Learned estimates of DFT results (not calculations):

ML-r2SCAN meta-GGA run on In4Ir3Li3NaRu (space group R3m) finished: cohesive energy = 3.8 eV/atom
ML-r2SCAN+rVV10 run on As2LiRbZn2 (space group P-3m1) finished: cohesive energy = 2.6 eV/atom
ML-r2SCAN meta-GGA run on Ag6AuS4 (space group Cm) finished: cohesive energy = 3.0 eV/atom
ML-r2SCAN meta-GGA run on Y5PtSe4 (space group I4/m) finished: cohesive energy = 5.5 eV/atom